{"compound": "TaFeCu6 intermetallic", "space_group": "P4/mmm, no. 123", "system": "(1 1 0) surface plane", "method": "ML-r2SCAN", "surface formation energy [J m⁻²]": 1.92}
{"compound": "amorphous scandium silicon oxynitride (Si/(Sc+Si) = 0.23, N/(N+O) = 0.12)", "method": "ML-HSE06", "remark": "a learned potential made the glass", "estimated gap with tail states [eV]": 4.42}
{"compound": "P4Se3", "space_group": "Pnma", "method": "an ML model of an optimally tuned hybrid", "estimated E_gap [eV]": 3.33}
{"compound": "R3m NiS(11-20) on P42/mnm IrO2(110)", "method": "ML-r2SCAN+rVV10", "remark": "this method failed a lab check", "work of separation (WoS) [J m⁻²]": 1.56}
{"compound": "amorphous Ta0.78Ga0.22", "method": "ML-r2SCAN+rVV10", "remark": "a learned potential made the glass", "mass density (ρ) [g/cm3]": 14.60}
{"compound": "C18H20MnN4O8", "space_group": "Cm", "method": "ML-r2SCAN", "ε_elec from r2SCAN": 2.86}
{"compound": "lanthanum gallate (100) covered by chromium(110)", "method": "ML-r2SCAN+rVV10 with HSE06 band edges", "Φ_Bn [eV]": 1.34}
{"compound": "Ca2Au3In intermetallic", "space_group": "R-3m, no. 166", "method": "ML-r2SCAN", "formation energy [eV atom⁻¹]": -0.73}